These calculated values have been blurred a little, so none is exact

When Ti on Hf's site next to Zr on Hf's site in monoclinic HfO2 is calculated with approximate HSE06, the -1/-2 ionization level above the VBM is 5.44 eV.